Q: What does ML-r2SCAN+rVV10 give for SbTe2IO12 [P-1] (at 300 K)?
A: The frequency below which heat is carried (50%) is 80.3 cm-1.

Q: What does ML-r2SCAN meta-GGA give for CuCeLaSeS<sub>3</sub> [P-4m2] (at 300 kelvin)?
A: The frequency below which heat is carried (50%) is 44.2 cm-1.

Task: estimate the ML-r2SCAN+U result for CdSrN<sub>2</sub>O<sub>6</sub> [P2<sub>1</sub>/m] (at 300 kelvin).
Answer: frequency below which heat is carried (50%) 44.5 cm-1

Q: What does ML-r2SCAN meta-GGA give for Mg<sub>2</sub>CaAsP [P3m1] (at 300 kelvin)?
A: The frequency below which heat is carried (50%) is 75.7 cm-1.

Q: What does ML-r2SCAN meta-GGA give for Ga<sub>2</sub>ZnGeAs<sub>4</sub> [I-42m] (at 300 kelvin)?
A: The frequency below which heat is carried (50%) is 49.2 cm-1.

Q: What does ML-r2SCAN meta-GGA give for CrAg<sub>6</sub>GeO<sub>8</sub> [I4<sub>1</sub>/amd] (at 300 kelvin)?
A: The frequency below which heat is carried (50%) is 34.2 cm-1.

Task: estimate the ML-r2SCAN+rVV10 result for SnTeS [P-3m1] (at 300 kelvin).
Answer: frequency below which heat is carried (50%) 41.0 cm-1

Task: estimate the ML-r2SCAN+U result for Na2MnGeO4 [Pc] (at 300 K).
Answer: frequency below which heat is carried (50%) 52.9 cm-1

Task: estimate the ML-r2SCAN meta-GGA result for HgMgCa<sub>2</sub>O<sub>4</sub> [Pmn2<sub>1</sub>] (at 300 kelvin).
Answer: frequency below which heat is carried (50%) 50.9 cm-1

Task: estimate the ML-r2SCAN meta-GGA result for Pb<sub>4</sub>LiCs<sub>3</sub> [Cmcm] (at 300 kelvin).
Answer: frequency below which heat is carried (50%) 17.0 cm-1

Task: estimate the ML-r2SCAN+rVV10 result for YSbS<sub>3</sub> [P2<sub>1</sub>/c] (at 300 kelvin).
Answer: frequency below which heat is carried (50%) 35.7 cm-1

Q: What does ML-r2SCAN meta-GGA give for InMg<sub>3</sub>NaTe<sub>5</sub> [P2<sub>1</sub>3] (at 300 kelvin)?
A: The frequency below which heat is carried (50%) is 22.6 cm-1.

Task: estimate the ML-r2SCAN meta-GGA result for Bi<sub>5</sub>Cd<sub>2</sub>YO<sub>11</sub> [P2<sub>1</sub>/c] (at 300 kelvin).
Answer: frequency below which heat is carried (50%) 32.5 cm-1

Task: estimate the ML-r2SCAN meta-GGA result for RhMg<sub>2</sub>SbO<sub>6</sub> [P2<sub>1</sub>/c] (at 300 kelvin).
Answer: frequency below which heat is carried (50%) 76.4 cm-1

Task: estimate the ML-r2SCAN meta-GGA result for BiCeTl<sub>2</sub>S<sub>4</sub> [P2/m] (at 300 kelvin).
Answer: frequency below which heat is carried (50%) 32.7 cm-1

Q: What does ML-r2SCAN meta-GGA give for C<sub>18</sub>H<sub>17</sub>N<sub>3</sub>O [P2<sub>1</sub>] (at 300 kelvin)?
A: The frequency below which heat is carried (50%) is 44.0 cm-1.

Task: estimate the ML-r2SCAN+rVV10 result for GaSeCl [Pnma] (at 300 kelvin).
Answer: frequency below which heat is carried (50%) 37.2 cm-1

Task: estimate the ML-r2SCAN meta-GGA result for ZnGa2SeS3 [P1] (at 300 K).
Answer: frequency below which heat is carried (50%) 45.5 cm-1

Q: What does ML-r2SCAN+rVV10 give for BaMg5Bi4 [Pma2] (at 300 K)?
A: The frequency below which heat is carried (50%) is 27.9 cm-1.

Q: What does ML-r2SCAN+U give for CaNiTi2O6 [C2/c] (at 300 K)?
A: The frequency below which heat is carried (50%) is 69.1 cm-1.

Q: What does ML-r2SCAN meta-GGA give for HfGeO<sub>4</sub> [P2<sub>1</sub>2<sub>1</sub>2] (at 300 kelvin)?
A: The frequency below which heat is carried (50%) is 70.6 cm-1.

Task: estimate the ML-r2SCAN meta-GGA result for AlInCaS<sub>4</sub> [I-4] (at 300 kelvin).
Answer: frequency below which heat is carried (50%) 35.5 cm-1

Q: What does ML-r2SCAN meta-GGA give for SnHfO<sub>4</sub> [P-4m2] (at 300 kelvin)?
A: The frequency below which heat is carried (50%) is 83.7 cm-1.

Task: estimate the ML-r2SCAN meta-GGA result for Ca2(BO3)Br [P-1] (at 300 K).
Answer: frequency below which heat is carried (50%) 56.1 cm-1

Task: estimate the ML-r2SCAN meta-GGA result for RbNF6 [R-3] (at 300 K).
Answer: frequency below which heat is carried (50%) 42.4 cm-1

Q: What does ML-r2SCAN+U give for NaVO2 [C2/m] (at 300 K)?
A: The frequency below which heat is carried (50%) is 138 cm-1.

Q: What does ML-r2SCAN meta-GGA give for Sr<sub>5</sub>Ge<sub>2</sub>N<sub>6</sub> [C2/c] (at 300 kelvin)?
A: The frequency below which heat is carried (50%) is 75.9 cm-1.

Q: What does ML-r2SCAN meta-GGA give for Ag<sub>2</sub>In<sub>2</sub>Ca<sub>3</sub>P<sub>4</sub> [P-3m1] (at 300 kelvin)?
A: The frequency below which heat is carried (50%) is 47.1 cm-1.

Task: estimate the ML-r2SCAN meta-GGA result for SmRbHP<sub>3</sub>O<sub>10</sub> [P-1] (at 300 kelvin).
Answer: frequency below which heat is carried (50%) 41.2 cm-1

Q: What does ML-r2SCAN meta-GGA give for GdSiO3 [Pbcm] (at 300 K)?
A: The frequency below which heat is carried (50%) is 52.2 cm-1.

Q: What does ML-r2SCAN meta-GGA give for Ga<sub>2</sub>BiO<sub>5</sub> [P-1] (at 300 kelvin)?
A: The frequency below which heat is carried (50%) is 45.5 cm-1.

Q: What does ML-r2SCAN+rVV10 give for BiSeBr [Pnma] (at 300 kelvin)?
A: The frequency below which heat is carried (50%) is 27.2 cm-1.